Estimated by a model fitted to DFT

ML-HSE06 run on SiC (space group P63mc), Cu interstitial in the -1 charge state, 4H finished: migration barrier = 1.55 eV
ML-estimated r2SCAN run on CaF2 (space group Fm-3m), Ta atom at an interstitial site in the +3 charge state, fluorite-type finished: activation energy for migration = 2.34 eV
ML-predicted r2SCAN run on In2O3 (space group Ia-3), Pd interstitial with charge +4, bixbyite finished: migration barrier = 1.73 eV
estimated r2SCAN run on BAs (space group F-43m), Nb migration by the vacancy mechanism, zinc-blende, on B's site, paired with a vacancy of B, charge 0 finished: energy barrier for diffusion (excluding formation) = 3.82 eV
surrogate r2SCAN run on TaN (space group P-6m2), Pt migration by the vacancy mechanism, WC-type, on N's site, paired with a vacancy of N finished: long-range migration barrier = 4.97 eV
ML-estimated r2SCAN run on ZrO2 (space group P42/nmc), Sb_int, q = +3, tetragonal finished: migration barrier = 1.91 eV
ML-predicted r2SCAN run on rock-salt TaC, Zn_C with a neighbouring V_C finished: migration energy = 3.98 eV
ML-estimated r2SCAN run on GeO2, B_int [+3], rutile finished: migration barrier = 0.97 eV
ML-estimated r2SCAN run on zinc-blende ZnSe, Ge_Zn–V_Zn pair, q = -2 finished: migration energy = 1.54 eV
ML-estimated r2SCAN run on YOF (space group R-3m), Sb migration by the interstitial mechanism, rhombohedral, charge -1 finished: long-range migration barrier = 1.25 eV
estimated r2SCAN run on YF3 (space group Pnma), interstitial Nb diffusion, orthorhombic, charge +5 finished: kinetic barrier to long-range diffusion = 2.49 eV
ML-predicted r2SCAN run on SiGe (space group F-43m), 0 state of Bi atom at an interstitial site, ordered zinc-blende finished: migration energy = 1.41 eV